All results below come from a machine-learned surrogate that estimates what the named method would give; none is a calculation or measurement. Some random noise has been added.

Here the binding energy (positive if they attract) (between neutral defects) for a lattice vacancy complexed with substitutional vanadium in α-germanium is given by surrogate HSE as 1.95 eV.
The table lists the surrogate HSE pair binding energy (neutral defects, isolated defects minus complex) for a niobium interstitial defect paired with oxygen replacing germanium in zinc-blende SiGe (No. 216, ordered arrangement of the alloy atoms) as 1.9 eV.
Our surrogate HSE estimate of the binding energy (positive if they attract) (between neutral defects) for Ca on Si's site next to interstitial Ta in zinc-blende SiGe (F-43m, an ordered alloy) is 2.3 eV.
When the complex formed by a titanium interstitial defect and a substitutional tungsten atom (Ti_i–W_Si) in Si is treated with surrogate HSE, the E_bind for neutral defects (isolated defects minus complex) is 2.12 eV.
The table lists the surrogate HSE binding energy Eb (neutral defects, energy cost of separating the pair) for the B_Si–N_Si complex in zincblende SiGe (F4̄3m, ordered alloy phase) as 0.7 eV.
If surrogate HSE is used for an interstitial chromium atom adjacent to a substitutional niobium atom (Cr_i–Nb_Si) in silicon-I, the resulting binding energy (positive if they attract) (between neutral defects) is 1.7 eV.
Surrogate HSE predicts the interstitial-to-cluster binding energy for a vacancy with four Mg on neighbouring lattice sites in diamond cubic Si (Fd-3m) after capturing a single vanadium interstitial (remark: all defects neutral) to be 2.27 eV.
For In on Si's site next to interstitial Sc in diamond cubic Si (Fd-3m), the binding energy for neutral pair from neutral constituents (energy cost of separating the pair) expected from surrogate HSE is 1.85 eV.
For reference, the surrogate HSE binding energy (positive if they attract) (between neutral defects) for the (Ru$_\text{Si}$–Co$_\text{i}$) defect complex in Si-I is 1.9 eV.
For a system consisting of the Zr_i defect attached to the vacancy-centred N2V cluster in diamond-cubic germanium (Fd-3m, No. 227), the surrogate HSE sequential binding energy (energy with which the preformed neutral cluster holds one further neutral interstitial) is 4.6 eV.
For the complex binding energy (positive means attraction) for neutral defects for a Cd–Pt defect pair (Cd_Ge–Pt_i) in zincblende SiGe (an ordered alloy), the surrogate HSE value is 1.8 eV.
Within surrogate HSE, the interstitial binding energy (relative to the existing neutral cluster and a distant neutral interstitial, positive if bound) for the H_i defect trapped by a vacant site bordered by four In in substitutional positions in diamond-cubic Ge comes to 1.3 eV.
Surrogate HSE puts the binding energy (positive if they attract) (between neutral defects) for a substitutional arsenic impurity complexed with a substitutional zirconium impurity in Ge at 1.4 eV.
